# Output of a DFT surrogate for known or invented materials (not first-principles results)

We ran ML-r2SCAN with HSE06's shift on Si–Y–Mg–O–N glass (22.4 at.% Si, 11.8 at.% Y, 5.1 at.% Mg, 47.4 at.% O and 13.4 at.% N) (remark: a learned potential made the glass; this method failed a lab check) and found that its optical constant n at 633 nm is 1.804.
When TiNbMoAl (F-43m) is calculated with ML-r2SCAN, the lightness (L*) is 78.3.